Machine-learning estimates, not calculations

| crystal | symmetry | system | method | remark | result |
|---|---|---|---|---|---|
| wurtzite ZnO | P63mc, hexagonal | vacancy-mediated N diffusion on the O sublattice, 1- charge state | ML-estimated HSE06 | - | migration barrier 2.84 eV |
| InP | F-43m | C migration by the interstitial mechanism, zinc-blende, charge -2 | surrogate r2SCAN | - | migration barrier 1.26 eV |
| monoclinic HfO2 | - | F at the O position adjacent to a Cr interstitial defect | ML-HSE06 | shallow levels aren't counted | transition level above valence band (+4/+3) 1.94 eV |
| α-quartz SiO2 | - | S at the O position adjacent to Zn at the Si position | ML-estimated HSE06 | shallow levels aren't counted | transition level above valence band (+3/+2) 0.56 eV |